Approximate values from a learned model for materials that may not exist (not first-principles results):

Calculations on N on O's site in CaZn(CO3)2 (R-3) with ML-r2SCAN with HSE06 band edges (remark: further charges may be stable) yield a (0/-) charge transition level above the VBM of 2.87 eV.
Calculations on a F monovacancy in strontium magnesium fluoride SrMgF4 (Cmc2_1, orthorhombic) with ML-DFT-HSE06 (remark: further charges may be stable) yield a (0/-) charge transition level above the VBM of 8.07 eV.
Calculations on substitutional Cu on the O site in strontium gallium tantalum oxide Sr2GaTaO6 (I4/m, tetragonal) with ML-DFT-HSE06 (remark: further charges may be stable) yield a (0/-) charge transition level above the VBM of 3.80 eV.
With ML-DFT-HSE06, we obtain for substitutional Cu on the Mg site in barium magnesium bismuth fluoride BaMgBiF (P4/nmm, tetragonal) (remark: further charges may be stable) a (0/-) charge transition level above the VBM of 0.13 eV.